ML-r2SCAN meta-GGA gives Cr$_3$Cu on a HfO$_2$ substrate (remark: a learned potential made the glass; this method failed a lab check) an effective work function of 3.9 eV.
ML-r2SCAN meta-GGA predicts that ZnO(10$\bar{1}$0) contacted by YSe has an interface energy of -2.8 J/m².